Estimates for ideal, clean interfaces

## P42/mnm CoGa3(100) on Pnnm In4Te3(010)
estimated r²SCAN+rVV10 results
remark: this method failed a lab check: work of separation
work of interfacial separation: 0.65 J/m²

## film of Co₂FeGa (111) [Fm3̄m] on hafnium ditelluride (0001) [P3̄m1]
estimated r²SCAN+rVV10 results
work of interfacial separation: 1.65 J/m²

## film of FeAl₃Si₂ (001) [Pbcn] on Y₂BiO₂ (001) [I4/mmm]
estimated r²SCAN+rVV10 results
work of interfacial separation: 2.35 J/m²

## film of Nb₅Ge₃ (110) [I4/mcm] on zirconia (110) [Pca2₁]
estimated r²SCAN+rVV10 results
remark: this method failed a lab check: work of separation
work of interfacial separation: 2.21 J/m²

## I4/mmm Hf3Te2(001) on R32 Ni3S2(01-12)
estimated r²SCAN+rVV10 results
work of interfacial separation: 1.03 J/m²

## film of zirconium trialuminide (001) [I4/mmm] on molybdenum (110) [Im3̄m]
estimated r²SCAN+rVV10 results
work of interfacial separation: 4.28 J/m²

## R-3m LiPb(01-12) on R-3 Mo3Te4(10-11)
estimated r²SCAN+rVV10 results
work of interfacial separation: 0.89 J/m²

## film of iridium oxide (100) [P4₂/mnm] on gallium(III) selenide (010) [Cc]
estimated r²SCAN+rVV10 results
remark: this method failed a lab check: work of separation
work of interfacial separation: 1.3 J/m²

## film of BaPd (111) [Cmcm] on zirconia (111) [Fm3̄m]
estimated r²SCAN+rVV10 results
remark: this method failed a lab check: work of separation
work of interfacial separation: 0.84 J/m²

## film of lead sulfide (110) [Fm3̄m] on cadmium tin phosphide (110) [I4̄2d]
estimated r²SCAN+rVV10 results
work of interfacial separation: 0.98 J/m²

## film of chromium tetraboride (001) [Pnnm] on barium metasilicate (001) [P2₁2₁2₁]
estimated r²SCAN+rVV10 results
remark: this method failed a lab check: work of separation
work of interfacial separation: 1.45 J/m²

## film of CoGa (110) [Pm3̄m] on sodium (110) [Im3̄m]
estimated r²SCAN+rVV10 results
work of interfacial separation: 1.42 J/m²

## film of TmTl (110) [Pm3̄m] on Nb₅Ge₃ (211) [I4/mcm]
estimated r²SCAN+rVV10 results
work of interfacial separation: 2.52 J/m²

## film of gallium (001) [Cmce] on Pt₃Te₄ (0001) [R3̄m]
estimated r²SCAN+rVV10 results
work of interfacial separation: 0.65 J/m²

## nickel monosilicide (011) with an iron (110) overlayer
estimated r²SCAN+rVV10 results
remark: this method has passed no lab check, and failed one on pairs that react
work of separation (WoS): 3.91 J/m²

## film of Zr₅Te₄ (110) [I4/m] on potassium (110) [Im3̄m]
estimated r²SCAN+rVV10 results
work of interfacial separation: 0.51 J/m²

## film of aluminum phosphide (111)B [F4̄3m] on PbTi₃O₇ (001) [P2₁/m]
estimated r²SCAN+rVV10 results
work of interfacial separation: 0.91 J/m²

## film of hafnium nitride (100) [Fm3̄m] on magnesium titanate (011̄2) [R3̄]
estimated r²SCAN+rVV10 results
remark: this method failed a lab check: work of separation
work of interfacial separation: 1.5 J/m²

## film of scandium arsenide (100) [Fm3̄m] on iron trigallide (001) [P4₂/mnm]
estimated r²SCAN+rVV10 results
remark: this method failed a lab check: work of separation
work of interfacial separation: 1.1 J/m²

## film of LaPt₂ (111) [Fd3̄m] on ScPt (111) [Pm3̄m]
estimated r²SCAN+rVV10 results
work of interfacial separation: 2.63 J/m²

## film of NbIr (101) [P4/mmm] on terbium (101̄1) [P6₃/mmc]
estimated r²SCAN+rVV10 results
work of interfacial separation: 3.33 J/m²

## film of nickel(II) sulfide (112̄0) [R3m] on Nb₃Se₄ (112̄0) [P6₃/m]
estimated r²SCAN+rVV10 results
work of interfacial separation: 0.79 J/m²

## film of zinc fluoride (110) [P4₂/mnm] on neodymium oxychloride (001) [P4/nmm]
estimated r²SCAN+rVV10 results
work of interfacial separation: 0.68 J/m²

## film of YGe (111) [Cmcm] on copper aluminum ditelluride (103) [I4̄2d]
estimated r²SCAN+rVV10 results
remark: this method failed a lab check: work of separation
work of interfacial separation: 1.32 J/m²

## film of ruthenium diboride (001) [Pmmn] on HfPdSn (100) [F4̄3m]
estimated r²SCAN+rVV10 results
remark: this method failed a lab check: work of separation
work of interfacial separation: 3.16 J/m²

## film of LaZn₅ (112̄1) [P6/mmm] on nickel (100) [Fm3̄m]
estimated r²SCAN+rVV10 results
work of interfacial separation: 3.63 J/m²

## film of Ta₂Ni (110) [I4/mcm] on V₂GaC (0001) [P6₃/mmc]
estimated r²SCAN+rVV10 results
work of interfacial separation: 5.64 J/m²

## film of barium orthotitanate (010) [P2₁/c] on 4H silicon carbide (0001)A
estimated r²SCAN+rVV10 results
work of interfacial separation: 1.69 J/m²

## film of BaAg₂ (112) [Imma] on TmIn₃ (110) [Pm3̄m]
estimated r²SCAN+rVV10 results
work of interfacial separation: 1.62 J/m²

## film of molybdenum (100) [Im3̄m] on tin selenide (111) [Cmcm]
estimated r²SCAN+rVV10 results
remark: this method failed a lab check: work of separation
work of interfacial separation: 3.12 J/m²

## film of ytterbium disilicide (112̄0) [P6/mmm] on Hf₂Te (100) [C2/m]
estimated r²SCAN+rVV10 results
work of interfacial separation: 1.56 J/m²

## film of Ti₂Se (100) [Pnnm] on Nb₅Se₄ (110) [I4/m]
estimated r²SCAN+rVV10 results
work of interfacial separation: 2.26 J/m²